{"formula": "Te3SO8", "sg": "P-1", "xc": "ML-r2SCAN+rVV10 and r2SCAN", "mean longitudinal polar phonon [meV]": 52.6}